crystal; functional; remark; electron barrier from the first layer into the second [eV]
In0.5Ga0.5As0.0625Sb0.9375/In0.75Ga0.25P heterostructure, strained to GaAs0.125Sb0.875 (110); ML-HSE06 with spin–orbit coupling; this method failed a lab check; -0.53
Si0.84375Ge0.15625/AlSb heterostructure, strained to Ge (001); ML-HSE06 with spin–orbit coupling; this method failed a lab check; 0.45
CdS0.125Te0.875/Cd0.5625Mg0.4375Se0.3125Te0.6875 on Zn0.1875Mg0.8125Se0.25Te0.75(001); ML-HSE06 with spin–orbit coupling; this method failed a lab check; 0.30
In0.625Al0.375As/AlSb heterostructure, strained to InAs (110); ML-HSE06 with spin–orbit coupling; this method failed a lab check; 0.99
GaAs0.125Sb0.875/Cd0.5Mg0.5Se0.6875Te0.3125 heterostructure, strained to GaAs0.875Sb0.125 (001); ML-HSE06 with spin–orbit coupling; this method failed a lab check; -0.26
In0.5Ga0.5P/Hg0.0625Mg0.9375S0.8125Se0.1875 heterostructure, strained to Zn0.875Cd0.125Se (001); ML-HSE06 with spin–orbit coupling; this method failed a lab check; 0.13
BN/In0.0625Ga0.9375Sb heterostructure, strained to InP (001); ML-HSE06 with spin–orbit coupling; this method failed a lab check; -0.36
Cd0.9375Mg0.0625S/Al0.1875Ga0.8125P heterostructure, strained to AlAs0.4375P0.5625 (110); ML-HSE06 with spin–orbit coupling; this method failed a lab check; 0.76
MgS0.25Se0.75/InAs heterostructure, strained to InP (001); ML-HSE06 with spin–orbit coupling; this method failed a lab check; -1.25
GaAs0.9375Sb0.0625/Al0.125Ga0.875Sb heterostructure, strained to InP (001); ML-HSE06 with spin–orbit coupling; this method failed a lab check; 0.70
CdTe/Hg0.125Mg0.875Te on InAs(110); ML-HSE06 with spin–orbit coupling; this method failed a lab check; 0.52
InP/In0.25Al0.75As0.6875Sb0.3125 on InP(001); ML-HSE06 with spin–orbit coupling; this method failed a lab check; 0.66
In0.0625Ga0.9375As0.125Sb0.875/In0.1875Al0.75Ga0.0625As0.25Sb0.75 on GaSb(001); ML-HSE06 with spin–orbit coupling; this method failed a lab check; 0.60
Si0.25Ge0.75/Si0.65625Ge0.34375 heterostructure, strained to Si0.5Ge0.5 (001); ML-HSE06 with spin–orbit coupling; this method failed a lab check; -0.30
In0.5Ga0.5As/AlAs0.1875Sb0.8125 heterostructure, strained to AlAs0.375Sb0.625 (001); ML-HSE06 with spin–orbit coupling; this method failed a lab check; 1.05
ZnTe/InP on InP(110); ML-HSE06 with spin–orbit coupling; this method failed a lab check; -1.09
GaAs0.6875P0.3125/In0.125Ga0.875As0.5625P0.4375 heterostructure, strained to Al0.5Ga0.5As (001); ML-HSE06 with spin–orbit coupling; this method failed a lab check; -0.06
In0.375Ga0.625As0.3125P0.6875/MgS on ZnTe(001); ML-HSE06 with spin–orbit coupling; this method failed a lab check; 0.98
In0.1875Al0.8125As/In0.5625Al0.4375As0.6875P0.3125 on GaAs(001); ML-HSE06 with spin–orbit coupling; this method failed a lab check; -0.03
Mg0.25Zn0.75O/In0.1875Al0.0625Ga0.75N heterostructure, strained to GaN (0001); ML-HSE06 with spin–orbit coupling; this method failed a lab check; -0.44
In0.1875Al0.125Ga0.6875As0.875Sb0.125/ZnS0.3125Te0.6875 heterostructure, strained to InP (001); ML-HSE06 with spin–orbit coupling; this method failed a lab check; 0.66
In0.3125Ga0.6875As/In0.5625Al0.4375P on InP(001); ML-HSE06 with spin–orbit coupling; this method failed a lab check; 0.67
In0.25Ga0.75P/Si0.3125Ge0.6875 heterostructure, strained to Ge (110); ML-HSE06 with spin–orbit coupling; this method failed a lab check; -0.28
GaAs0.0625P0.9375/Al0.625Ga0.375As0.6875Sb0.3125 on GaAs(001); ML-HSE06 with spin–orbit coupling; this method failed a lab check; 0.17
GaSb/In0.375Al0.1875Ga0.4375Sb on In0.875Al0.125As(001); ML-HSE06 with spin–orbit coupling; this method failed a lab check; 0.04
GaSb/In0.0625Al0.9375Sb heterostructure, strained to InAs0.75P0.25 (001); ML-HSE06 with spin–orbit coupling; this method failed a lab check; 0.23
In0.375Ga0.625As/In0.5625Al0.1875Ga0.25P heterostructure, strained to InP (001); ML-HSE06 with spin–orbit coupling; this method failed a lab check; 0.61
GaSb/In0.3125Al0.6875As0.5625Sb0.4375 on GaAs(001); ML-HSE06 with spin–orbit coupling; this method failed a lab check; -0.08
InP/In0.25Al0.625Ga0.125As heterostructure, strained to InP (001); ML-HSE06 with spin–orbit coupling; this method failed a lab check; 0.42
In0.25Al0.1875Ga0.5625As/AlAs0.375Sb0.625 heterostructure, strained to InAs0.4375P0.5625 (110); ML-HSE06 with spin–orbit coupling; this method failed a lab check; 0.91
In0.1875Ga0.8125P/ZnS0.625Se0.375 on GaAs(110); ML-HSE06 with spin–orbit coupling; this method failed a lab check; -0.18
In0.8125Ga0.1875As/Hg0.1875Zn0.5Mg0.3125S0.1875Te0.8125 heterostructure, strained to GaP (001); ML-HSE06 with spin–orbit coupling; this method failed a lab check; 0.46